Machine-learning estimates, not calculations

## monoclinic zirconia, Mo-Nb pair (Mo_Zr–Nb_Zr)
ML-predicted HSE06 results
remark: shallow levels aren't counted
transition level ε(2+/3+) measured from the VBM: 2.61 eV